Surrogate-model predictions

HfO₂ [Pca2₁, #29], nearest-neighbor Se_O–Li_Hf pair
functional: ML-estimated HSE
association energy (energy released on pairing) for Li_Hf′ + Se_O•••• → (Li_Hf-Se_O)•••: 5.2 eV